Predictions of a model fitted to DFT for materials that may not exist:

ML-r²SCAN with HSE06 band edges run on AgCuNa2O4 (P-6m2), Na-on-Cu antisite defect (remark: further charges may be stable) finished: charge-state transition level (1+/0) referenced to the VBM = 0.7 eV
ML-HSE06 run on Ag2CdZn3Ga2S8 (P1), Pt on Zn's site (remark: further charges may be stable) finished: charge-state transition level (1+/0) referenced to the VBM = 0.6 eV
ML-r²SCAN with HSE06 band edges run on As2Mg (I4_122), S substituting for As (remark: further charges may be stable) finished: charge-state transition level (1+/0) referenced to the VBM = 1.2 eV
ML-r²SCAN with HSE06 band edges run on AgAlO2 (silver aluminate) (P6_3/mmc), Cl substituting for O (remark: further charges may be stable) finished: charge-state transition level (1+/0) referenced to the VBM = 2.8 eV
ML-r²SCAN with HSE06 band edges run on O31Ta4W7 (Cm), W-on-Ta antisite defect (remark: further charges may be stable) finished: charge-state transition level (1+/0) referenced to the VBM = 3.2 eV
ML-r²SCAN+rVV10 with HSE06 band edges run on AsGa4Sb3 (P-43m), Ga monovacancy (remark: further charges may be stable) finished: charge-state transition level (1+/0) referenced to the VBM = 0.1 eV
ML-r²SCAN with HSE06 band edges run on CaCuLaS2Te (Cmcm), Ca-on-Te antisite defect (remark: further charges may be stable) finished: charge-state transition level (1+/0) referenced to the VBM = 1.1 eV
ML-HSE06 run on SrCa3Ge2 (Pmc21), La on Sr's site (remark: further charges may be stable) finished: charge-state transition level (1+/0) referenced to the VBM = 0.8 eV
ML-r²SCAN with HSE06 band edges run on Hf2ON2 (I4/mmm), I on O's site (remark: further charges may be stable) finished: charge-state transition level (1+/0) referenced to the VBM = 2.7 eV
ML-HSE06 run on Zr7TiO16 (P1), N on O's site (remark: further charges may be stable) finished: charge-state transition level (1+/0) referenced to the VBM = 1.8 eV
ML-r²SCAN with HSE06 band edges run on Ba2LaO6Ta (P2_1/c), Y substituting for Ba (remark: further charges may be stable) finished: charge-state transition level (1+/0) referenced to the VBM = 4.8 eV
ML-r²SCAN with HSE06 band edges run on double perovskite strontium yttrium tantalate, Ca substituting for Sr (remark: further charges may be stable) finished: charge-state transition level (1+/0) referenced to the VBM = 0.9 eV
ML-r²SCAN with HSE06 band edges run on CsInS2 (R-3m), native In interstitial (remark: further charges may be stable) finished: charge-state transition level (1+/0) referenced to the VBM = 2.5 eV
ML-HSE06 run on Ca2SnO4 (Pbam), Sr on Ca's site (remark: further charges may be stable) finished: charge-state transition level (1+/0) referenced to the VBM = 0.7 eV
ML-HSE06 run on AlInO6Te (P-31c), O monovacancy (remark: further charges may be stable) finished: charge-state transition level (1+/0) referenced to the VBM = 2.1 eV
ML-HSE06 run on Ca(SCN)2 (C2/c), F on S's site (remark: further charges may be stable) finished: charge-state transition level (1+/0) referenced to the VBM = 1.0 eV
ML-HSE06 run on zircon-type hafnium silicate, P substituting for Si (remark: further charges may be stable) finished: charge-state transition level (1+/0) referenced to the VBM = 6.2 eV
ML-r²SCAN+rVV10 with HSE06 band edges run on CdHg3S4 (I-42m), H interstitial (remark: further charges may be stable) finished: charge-state transition level (1+/0) referenced to the VBM = 0.8 eV
ML-r²SCAN with HSE06 band edges run on argyrodite-type Ag7S6Ta (Pc), Sr substituting for Ag (remark: further charges may be stable) finished: charge-state transition level (1+/0) referenced to the VBM = 1.7 eV
ML-HSE06 run on InO6WY (P2/c), Ag substituting for In (remark: further charges may be stable) finished: charge-state transition level (1+/0) referenced to the VBM = 0.8 eV
ML-r²SCAN+rVV10 with HSE06 band edges run on As4Ba2BeTe (P2_1/m), Li interstitial (remark: further charges may be stable) finished: charge-state transition level (1+/0) referenced to the VBM = 0.5 eV
ML-DD-RSH-CAM run on Ge5Si11 (P1), P substituting for Ge (remark: further charges may be stable) finished: charge-state transition level (1+/0) referenced to the VBM = 1.0 eV
ML-HSE06 run on NdTaO4 (neodymium tantalate) (Pbca), S substituting for Ta (remark: further charges may be stable; 4f levels left out) finished: charge-state transition level (1+/0) referenced to the VBM = 2.5 eV
ML-DD-RSH-CAM run on Al4C4Ge (Pnnm), C monovacancy (remark: further charges may be stable) finished: charge-state transition level (1+/0) referenced to the VBM = 1.6 eV